Estimates, from a fitted model

Columns: ML-estimated band gap [eV]; ML-estimated average atomic volume [Å³]; ML-estimated bulk modulus K [gigapascals]; ML-estimated formation enthalpy [eV atom⁻¹]; ML-estimated Debye temperature θ_D [K]
Sr0.96Ba0.04LiAs | 1.7, 23.6, 42.6, -1.12, 312
Be1.96Zn0.04PN3 | 6.0, 8.02, 227, -1.18, 1143
Mn3HfEuS8 | 1.1, 20.0, 60, -1.33, 289
K3Ta9(TeO8)4 | 3.9, 14.79, 87, -2.52, 337
Rb1.54Cu0.2Ti7.8O16 | 3.0, 12.51, 138, -3.18, 523
Sr3SbP | 1.3, 33.4, 39.0, -1.19, 246
Cs2Cd0.01Hg1.99PdBr8 | 2.2, 33.7, 14.1, -1.05, 108
Ba5.4Ca0.6Ga2SnSe11 | 2.1, 29.6, 35.5, -1.66, 197
PCu2NaO5 | 2.9, 11.37, 71, -1.81, 431
LiS0.7F1.3 | 3.2, 13.33, 27.4, -2.23, 351
Rb0.96Cs0.04I | 5.9, 49.6, 11.2, -1.71, 107
chromium selenide bromide | 1.3, 23.5, 19.3, -0.86, 213
Ti2GeSe6 | 0.33, 22.6, 35.9, -0.90, 220
Sn3Al3CeS12 | 2.2, 24.6, 34.1, -1.06, 261
SmSbSe2O | 0.9, 22.6, 62, -1.73, 214
B2SI2O11 | 4.4, 12.99, 29.9, -1.32, 321
Co3Yb3LaSe3O6 | 1.6, 15.26, 93, -2.33, 284
indium telluride chloride | 2.4, 31.7, 21.2, -0.80, 149
Al0.6Ga0.4Mo4S8 | 0.63, 17.82, 102, -0.96, 379
Mn3Na6S22PSb7 | 1.8, 24.4, 23.5, -0.66, 208
InP0.91Sb0.09 | 1.1, 26.1, 66, -0.32, 288
Rb2P2PdS6 | 2.1, 26.7, 15.2, -0.80, 177
AgZn2AlS4 | 3.2, 20.3, 75, -0.98, 310
Li0.8Zn0.5Ge1.5In0.2N3 | 3.2, 11.47, 139, -0.47, 584